Machine-learning estimates, not calculations

crystal, functional, remark, result
hexagonal Ti2GaC(0001) on body-centered cubic Li(100), estimated r2SCAN+rVV10, -, work per unit area to separate the interface into two free surfaces 1.94 J m⁻²
body-centered cubic Li(110) on orthorhombic Sc2Te3(001), estimated r2SCAN+rVV10, this method failed a lab check: work of separation, work per unit area to separate the interface into two free surfaces 1.14 J m⁻²
Pt(111) on Ta-ended Ta2B(001) (CuAl2 structure), estimated r2SCAN+rVV10, "this method has passed no lab check, and failed one on pairs that react", reversible work per unit area to separate the interface into two free surfaces 6.01 J m⁻²
P3221 SiO2(01-11) on F-43m LiZnN(110), estimated r2SCAN+rVV10, -, work per unit area to separate the interface into two free surfaces 1.43 J m⁻²
face-centered cubic Pt(100) on orthorhombic Pt2Ge3(100), estimated r2SCAN+rVV10, -, work per unit area to separate the interface into two free surfaces 4.07 J m⁻²
trigonal SrMg2Bi2(0001) on rhombohedral Fe2O3(01-12), estimated r2SCAN+rVV10, -, work per unit area to separate the interface into two free surfaces 1.17 J m⁻²
tetragonal Ni3P(110) on rhombohedral Ti2O3(0001), estimated r2SCAN+rVV10, -, work per unit area to separate the interface into two free surfaces 2.12 J m⁻²
cubic LuS(100) on rhombohedral KLuS2(10-11), estimated r2SCAN+rVV10, this method failed a lab check: work of separation, work per unit area to separate the interface into two free surfaces 0.51 J m⁻²
hexagonal VP(10-10) on cubic antiperovskite Na3OCl(100), estimated r2SCAN+rVV10, this method failed a lab check: work of separation, work per unit area to separate the interface into two free surfaces 1.12 J m⁻²
orthorhombic AuSn4(001) on orthorhombic PdSi(011), estimated r2SCAN+rVV10, -, work per unit area to separate the interface into two free surfaces 1.62 J m⁻²
orthorhombic Y3Ge4(001) on trigonal Ge2As2Te5(0001), estimated r2SCAN+rVV10, this method failed a lab check: work of separation, work per unit area to separate the interface into two free surfaces 1 J m⁻²
hexagonal LaZn5(10-10) on hexagonal AuSn(10-10), estimated r2SCAN+rVV10, -, work per unit area to separate the interface into two free surfaces 2.24 J m⁻²
GdFeO3-type SrRuO3(010) on cubic CaS(100), estimated r2SCAN+rVV10, this method failed a lab check: work of separation, work per unit area to separate the interface into two free surfaces 2.48 J m⁻²
trigonal Ta2C(10-10) on tetragonal NiF2(110), estimated r2SCAN+rVV10, this method failed a lab check: work of separation, work per unit area to separate the interface into two free surfaces 1.82 J m⁻²
face-centered cubic Pt(100) on tetragonal FePt(001), estimated r2SCAN+rVV10, -, work per unit area to separate the interface into two free surfaces 6.58 J m⁻²
simple cubic Po(100) on Cu3Au-type NbIr3(100), estimated r2SCAN+rVV10, -, work per unit area to separate the interface into two free surfaces 2.63 J m⁻²